# A fitted model's guesses for possibly hypothetical materials

Task: estimate the ML-r2SCAN result for Cd3MgSe4 [I-42m].
Answer: static dielectric constant 9.0

Task: estimate the ML-r2SCANh result for Ca2SiTe4 [P2_1].
Answer: static dielectric constant 12.9